Machine-learning estimates, not calculations

{"compound": "P63/mmc Zr(10-11) on I-42d AgGaSe2(103)", "method": "ML-estimated r2SCAN+rVV10", "remark": "this method failed a lab check: work of separation", "W_sep [J/m^2]": 2.8}
{"compound": "LiGa (111) grown on Ag3Sn (100)", "method": "ML-estimated r2SCAN+rVV10", "W_sep [J/m^2]": 1.1}
{"compound": "BaTe3 (001) grown on SrSnO3 (010)", "method": "ML-estimated r2SCAN+rVV10", "W_sep [J/m^2]": 0.4}
{"compound": "CuAu (101)/W2B (101)", "method": "ML-estimated r2SCAN+rVV10", "remark": "this method has passed no lab check, and failed one on pairs that react", "W_sep [J/m^2]": 3.5}
{"compound": "P6/mmm AlB2(0001) on P6/mmm TaB2(10-11)", "method": "ML-estimated r2SCAN+rVV10", "W_sep [J/m^2]": 2.7}
{"compound": "MoGe2 (100) grown on CuSe2 (010)", "method": "ML-estimated r2SCAN+rVV10", "W_sep [J/m^2]": 1.4}
{"compound": "AuZn (110) grown on Ni3P (101)", "method": "ML-estimated r2SCAN+rVV10", "W_sep [J/m^2]": 2.7}
{"compound": "Pb (100) grown on NbAs2 (001)", "method": "ML-estimated r2SCAN+rVV10", "W_sep [J/m^2]": 1.5}
{"compound": "MoC (10-10) grown on In2O3 (110)", "method": "ML-estimated r2SCAN+rVV10", "remark": "this method failed a lab check: work of separation", "W_sep [J/m^2]": 2}
{"compound": "Ni2In3 (0001) grown on ZrB12 (111)", "method": "ML-estimated r2SCAN+rVV10", "W_sep [J/m^2]": 2.4}
{"compound": "Pnma NiGe(001) on Fm-3m Co2MnGe(100)", "method": "ML-estimated r2SCAN+rVV10", "W_sep [J/m^2]": 3.6}
{"compound": "PdTe (10-10) grown on ZnSe (110)", "method": "ML-estimated r2SCAN+rVV10", "remark": "this method failed a lab check: work of separation", "W_sep [J/m^2]": 0.6}
{"compound": "TaIr3 (100) grown on PbSe (100)", "method": "ML-estimated r2SCAN+rVV10", "remark": "this method failed a lab check: work of separation", "W_sep [J/m^2]": 2.4}
{"compound": "NbGa3 (101) grown on KMgF3 (100)", "method": "ML-estimated r2SCAN+rVV10", "remark": "this method failed a lab check: work of separation", "W_sep [J/m^2]": 0.4}
{"compound": "Ta (110) grown on RuTe2 (110)", "method": "ML-estimated r2SCAN+rVV10", "remark": "this method failed a lab check: work of separation", "W_sep [J/m^2]": 3.1}
{"compound": "F-43m ZnSe(110) on P63/mmc InGaO3(0001)", "method": "ML-estimated r2SCAN+rVV10", "W_sep [J/m^2]": 1.1}
{"compound": "InSe (0001) (P-6m2) grown on BaCu2S2 (100)", "method": "ML-estimated r2SCAN+rVV10", "W_sep [J/m^2]": 0.5}
{"compound": "NbAu2 (10-10) grown on BaZnOS (010)", "method": "ML-estimated r2SCAN+rVV10", "remark": "this method failed a lab check: work of separation", "W_sep [J/m^2]": 1.4}
{"compound": "Cr (111) grown on FeNi3 (111)", "method": "ML-estimated r2SCAN+rVV10", "W_sep [J/m^2]": 4.2}
{"compound": "ZrN (100) grown on hexagonal La (0001)", "method": "ML-estimated r2SCAN+rVV10", "W_sep [J/m^2]": 2.1}
{"compound": "TmMg (110) grown on ZrPtGe (100)", "method": "ML-estimated r2SCAN+rVV10", "W_sep [J/m^2]": 3.2}
{"compound": "NbAu2 (11-20) grown on Zr2InN (0001)", "method": "ML-estimated r2SCAN+rVV10", "W_sep [J/m^2]": 4.3}
{"compound": "YB4 (110) grown on CdCl2 (0001)", "method": "ML-estimated r2SCAN+rVV10", "remark": "this method failed a lab check: work of separation", "W_sep [J/m^2]": 1}
{"compound": "Ru (10-10) grown on Sb2Te3 (0001)", "method": "ML-estimated r2SCAN+rVV10", "remark": "this method failed a lab check: work of separation", "W_sep [J/m^2]": 2.1}